Machine-learning estimates, not calculations

According to estimated HSE06, Sn at a Hf site beside C substituting for Hf in o-HfO2 (space group Pca21) has a binding energy (positive if they attract) (between neutral defects) of 0.54 eV. According to ML-predicted HSE06, Li on Ga's site next to interstitial O in wurtzite GaN has a reaction energy gain for Li_Ga(-1) + O_i(0) → Li_Ga–O_i(-1) of 1.49 eV. At the ML-predicted HSE06 level, the Mg_C substitutional defect in the first coordination shell of B at a site normally held by C in 3C-SiC (space group F-43m) shows a binding energy of the complex formed via B_C(0) + Mg_C(+1) → B_C–Mg_C(+1) of 1.55 eV. According to ML-predicted HSE06, substitutional Te on the Si sublattice beside substitutional Cl on the Si sublattice in diamond cubic Si (space group Fd-3m) has an equilibrium binding energy at the conduction band's bottom of 2.21 eV. According to estimated HSE06, a complex of C at an O site and a Li_i interstitial in alpha-Al2O3 (space group R-3c) has a neutral complex dissociation energy of 5.37 eV. At the ML-HSE06 level, N substituting for As paired with Hf substituting for Ga at nearest-neighbour distance in cubic GaAs shows a binding energy associated with Hf_Ga(+1) + N_As(0) + e⁻ → Hf_Ga–N_As(0) of 0.42 eV. According to ML-estimated HSE06, Zn occupying one Ge site in the first coordination shell of a single Li interstitial in diamond-cubic Ge has a fixed-charge binding energy (q = -1) of 0.71 eV. According to ML-HSE06, Mo substituting for Ga next to one K atom in an interstitial position in monoclinic Ga2O3 has a neutral complex dissociation energy of 0.11 eV. At the surrogate HSE06 level, the Mn interstitial directly beside an extra Ni atom between lattice sites in cubic BN shows a binding energy (positive if they attract) (Mn_i(+1) + Ni_i(0) → Mn_i–Ni_i(+1)) of 1.41 eV.